Surrogate-model predictions (not first-principles results):

ML-r²SCAN run on tetragonal ordered SrCu₂Ge₁.₅Si₀.₅ (space group #115) finished: shear modulus G = 44.0 GPa